ML estimates for known or invented materials:

Task: estimate the ML-r2SCAN+U result for In₄Co₂SiPtO₁₂ (space group P1̄).
Answer: E(VB) − E(VB−1) in the spin channel of the valence-band maximum 0.05 eV